compound & space group & theory & static dielectric constant κ \\
\hline
La18Mo3PbWO40 & P-1, No. 2 & ML-r2SCAN & 30.4 \\
C18H14N4O2 & P-1, No. 2 & ML-r2SCAN and r2SCAN+rVV10 & 4.16 \\
LiSr3Sb2H & Pnma, No. 62 & ML-r2SCAN & 16.5 \\
C6I6CaBr2Hf2O & Pc, No. 7 & ML-r2SCAN and r2SCAN+rVV10 & 6.7 \\
HgPuO4 & P2_1/c, No. 14 & ML-r2SCAN+U and HSE06 & 11.4 \\
Ca2MgSb2 & Ibam & ML-r2SCAN and r2SCAN+rVV10 & 17.7 \\
ordered MgTe0.5S0.5 & Cm, No. 8 & ML-r2SCAN and r2SCAN+rVV10 & 7.1 \\
RaZn2F6 & P1, No. 1 & ML-r2SCAN & 10.5 \\
Sn4TeSe3 & Pm & ML-r2SCAN and r2SCAN+rVV10 & 37.3 \\
MgAu2SnS4 & P-4, No. 81 & ML-r2SCAN and r2SCAN+rVV10 & 8.0 \\
NiSn2W3N2O19 & P-1, No. 2 & ML-r2SCAN+U & 8.4 \\
Ca2MgBi2 & Cmc2_1, No. 36 & ML-r2SCAN and r2SCAN+rVV10 & 18.9 \\
LaAg2F11 & C2/c, No. 15 & ML-r2SCAN & 8.6 \\
Ba2BiGaO5 & Cmc2_1, No. 36 & ML-r2SCAN+rVV10 & 21.9 \\
Cd2P3I & C2/c, No. 15 & ML-r2SCAN & 14.9 \\
C22H16N2O2 & P-31m & ML-r2SCANh & 3.83 \\
LiLa3CdSiO7 & R-3c & ML-r2SCAN & 28.5 \\
YScP2O8 & I-4m2, No. 119 & ML-r2SCAN & 10.7 \\
SrGa2SiSe6 & P1, No. 1 & ML-r2SCAN and r2SCAN+rVV10 & 13.7 \\
CuCrO2 & P63/mmc & ML-r2SCAN and HSE06 & 8.5 \\
Sc2Te2S & Fdd2, No. 43 & ML-r2SCAN+rVV10 & 22.5 \\
Cd2BeTe3 & Cc, No. 9 & ML-r2SCAN and r2SCAN+rVV10 & 10.2 \\
AgAlTi2O6 & C2/c & ML-r2SCAN & 9.9 \\
WMo2O8 & P-1, No. 2 & ML-PBEsol+U & 13.7 \\
Ca4Ta2O9 & P-3c1, No. 165 & ML-r2SCANh & 12.4 \\
Li4NiSeO6 & Pbcn, No. 60 & ML-HSE06 & 10.0 \\
P3Te2 & Cc & ML-r2SCAN and r2SCAN+rVV10 & 13.5 \\
YCuS2 & P3m1, No. 156 & ML-r2SCAN and r2SCAN+rVV10 & 14.0 \\
Mg(NH3)2Br2 & Pnma, No. 62 & ML-r2SCANh & 5.55 \\
Ba3Sr9B8N16 & P1 & ML-r2SCAN & 13.9 \\
HgGa2TeS3 & P2_12_12_1, No. 19 & ML-r2SCAN and r2SCAN+rVV10 & 12.5 \\
HgMoO4 & I41md & ML-r2SCAN+U and HSE06 & 26.2 \\